Approximate values from a learned model for real and hypothetical materials (not simulated directly)

Calculations on La8As3I4NCl8 (C2/c) with ML-r2SCAN+rVV10 yield an electron band mass of 1.86 m_e.
Calculations on CaSi2 on CdTe(110) with ML-DFT (r2SCAN) yield an interface energy of -0.73 J/m2.